Estimated by a model fitted to DFT

Formula; Space group; System; Functional; Remark; Result
zinc-blende BAs; -; interstitial N in the first coordination shell of Se occupying one As site; estimated HSE06; -; binding energy for E_F pinned at the conduction band's bottom 1.03 eV
c-In2O3; -; 1NN complex of Mo occupying one In site with the Li_i defect; ML-HSE06; -; defect-pair binding energy for Mo_In(+2) + Li_i(+1) → Mo_In–Li_i(+3) -0.65 eV
ZrO2; -; -1 state of Au interstitial, tetragonal; ML-estimated r2SCAN; -; migration barrier 1.32 eV
crystalline InGaZnO4, with Ga and Zn ordered in rows; -; nearest-neighbor pair of a H_i interstitial and K in place of one Zn atom; ML-HSE06; -; charge-conserving binding energy for K_Zn(+1) + H_i(+1) → K_Zn–H_i(+2) 0.2 eV
zinc-blende GaAs; F-43m; La substituting for Ga beside B substituting for Ga; ML-estimated HSE06; -; charge-conserving binding energy for B_Ga(0) + La_Ga(0) → B_Ga–La_Ga(0) 0.28 eV
β-Si3N4; P63/m; nearest-neighbor pair of a vacant Si site and Be replacing a Si atom; surrogate HSE06; shallow levels aren't counted; ε(0/-1) − E_V 1.27 eV
4H-SiC; -; extra Cr atom between lattice sites immediately neighbouring Sc substituting for Si; ML-estimated HSE06; shallow levels aren't counted; energy of the +1/0 transition above the valence band top 1.58 eV
monoclinic HfO2; -; complex of a B atom occupying a Hf site and Cd on the Hf site; estimated HSE06; -; binding energy (Fermi level at mid-gap) 0.11 eV
β-Ga2O3; -; Sr on Ga's site next to interstitial Cu; ML-estimated HSE06; -; binding energy evaluated at the host's own trapped hole's level 0.11 eV
cubic InP; F-43m; nearest-neighbour pair of Al occupying one In site and Li on the In sublattice; estimated HSE06; shallow levels aren't counted; 0/-1 charge-state transition energy above the VBM 0.17 eV
orthorhombic Si2N2O; -; Li_Si-V_Si pair; surrogate HSE06; shallow levels aren't counted; ε(-2/-3) referenced to the valence band edge 3.74 eV
cubic diamond (C); -; Be on the C site next to interstitial K; ML-estimated HSE06; -; binding energy (positive if they attract) (Fermi level at the conduction band's bottom) 3.01 eV
wurtzite ZnO; P63mc; P_O-Si_Zn complex; ML-predicted HSE06; -; binding energy (positive if they attract) (P_O(-1) + Si_Zn(+2) → P_O–Si_Zn(+1)) 1.36 eV
wurtzite GaN; -; Ge_Ga-Y_Ga complex; estimated HSE06; -; defect-pair binding energy for Ge_Ga(+1) + Y_Ga(0) → Ge_Ga–Y_Ga(+1) 0.06 eV
anatase TiO2; -; substitutional Mn on the Ti site as a nearest neighbour of As occupying one Ti site; surrogate HSE06; -; pair binding energy at total charge -2 0.04 eV
bulk 2H-WS2; -; substitutional F on the S site and interstitial N on neighbouring sites; estimated HSE06; -; binding energy at E_F = the conduction band's bottom 0.96 eV